* Y5Ti4Se(310) in I4/m: ML-r²SCAN+rVV10 work function 3.24 eV
* Sc3ZrAl4 in P2/c: ML-r²SCAN plasma frequency 2.89 eV
* CaNi3Mo3O10 in C2/c: ML-r²SCAN+U electron effective mass 7.3 m_e
* bilayer Ta2Sn3Te5: ML-r²SCAN+rVV10 (remark: this method failed a lab check) work of separation 0.364 J/m²
* interface between Mo2B and AlN (000-1): ML-r²SCAN with HSE06 band edges (remark: this method failed a lab check) electron barrier 2.32 eV
* LiBS2O8 in Pc: ML-r²SCAN formation energy -1.79 eV/atom
* monoclinic HfO2 (11-1) on a monoclinic Ga4GeO8 (20-1) substrate: ML-r²SCAN+rVV10 with HSE06 band edges valence offset (film less substrate) 1.06 eV
* single-layer arsenene in contact with Zn (10-10): ML-r²SCAN+rVV10 unrelaxed work of separation 0.41 J/m²
* orthorhombic AuSn4 (010) grown on tetragonal CoPt (001): ML-r²SCAN+rVV10 (remark: this method failed a lab check) work of separation 2.75 J/m²
* Mg4CaO5 in I4/m: ML-r²SCAN, averaged at 300 K, over all directions mean hole mass 1.93 mₑ
* amorphous Co71Si8P21: ML-r²SCAN (remark: a learned potential made the glass; the modulus is about 15% above a fully relaxed glass's) Young's modulus 177 GPa
* K2Sb4Te2H3Ru2Au in Fmm2: ML-r²SCAN and r²SCAN+rVV10 static dielectric constant 20.2